Rough figures, taken from calculations and perturbed at random

- hafnon, HfSiO4, vacant Hf site: approximate HSE06 (remark: the host may rearrange around v_Hf(+2); the host may rearrange around v_Hf(+1)) +2/+1 charge-state transition energy above the VBM 0.51 eV
- corundum (Al2O3), F on O's site next to Ga on Al's site: approximate HSE06 ε(+1/-1) − E_V 6.56 eV